## a-In40As15Te34S11 (at.%)
ML-r2SCAN meta-GGA results
remark: a learned potential made the glass
static dielectric constant ε_0: 22.9

## a-(HfO2)0.566(La2O3)0.156(ZrO2)0.173(SiO2)0.104
ML-r2SCAN meta-GGA results
remark: a learned potential made the glass
static dielectric constant ε_0: 19.9